Machine-learning estimates, not calculations

When Pb (110)/In₂O₃ (110) is calculated with estimated r2SCAN+rVV10 (remark: this method failed a lab check: work of separation), the interfacial work of separation is 1.3 J/m^2.
We ran estimated r2SCAN+rVV10 on Cr (100)/KLaO₂ (101̄4) (remark: this method failed a lab check: work of separation) and found that its interfacial work of separation is 0.7 J/m^2.
We ran estimated r2SCAN+rVV10 on V₂O₅ (001)/FeBO₃ (101̄4) and found that its interfacial work of separation is 0.3 J/m^2.
When hexagonal NbN (101̄1)/hexagonal Si₃N₄ (101̄0) is calculated with estimated r2SCAN+rVV10 (remark: this method failed a lab check: work of separation), the interfacial work of separation is 4.3 J/m^2.
When CrB (010)/Cu₃AsS₄ (010) is calculated with estimated r2SCAN+rVV10 (remark: this method failed a lab check: work of separation), the interfacial work of separation is 2.8 J/m^2.
We ran estimated r2SCAN+rVV10 on Ti₅Se₄ (110)/TiS₃ (001) (remark: this method failed a lab check: work of separation) and found that its interfacial work of separation is 1 J/m^2.
When Y₂C (0001)/MoB₂ (101̄1) is calculated with estimated r2SCAN+rVV10, the interfacial work of separation is 3.4 J/m^2.
When Fm-3m PbTe(100) on Ia-3 Lu2O3(100) is calculated with estimated r2SCAN+rVV10, the interfacial work of separation is 0.7 J/m^2.
When W₂C (111)/ZrC (100) is calculated with estimated r2SCAN+rVV10, the interfacial work of separation is 3.4 J/m^2.
When Ba₃V₂O₈ (011̄5)/CuAlTe₂ (103) is calculated with estimated r2SCAN+rVV10, the interfacial work of separation is 0.9 J/m^2.
We ran estimated r2SCAN+rVV10 on RbHoO₂ (0001)/hexagonal CdS (101̄0) and found that its interfacial work of separation is 0.3 J/m^2.
We ran estimated r2SCAN+rVV10 on Mo₂C (101)/Co₂Si (100) and found that its interfacial work of separation is 5.4 J/m^2.
When LuIr₂ (111)/InSb (111)A is calculated with estimated r2SCAN+rVV10 (remark: this method failed a lab check: work of separation), the interfacial work of separation is 2.5 J/m^2.
When Ti₂O₃ (112̄0)/Ta₂Se (001) is calculated with estimated r2SCAN+rVV10, the interfacial work of separation is 0.4 J/m^2.
We ran estimated r2SCAN+rVV10 on I4/mcm W5Si3(101) on P6/mmm SrPd5(11-21) and found that its interfacial work of separation is 4.2 J/m^2.
We ran estimated r2SCAN+rVV10 on Fe (110)/SrAgP (101̄2) (remark: this method failed a lab check: work of separation) and found that its interfacial work of separation is 2.1 J/m^2.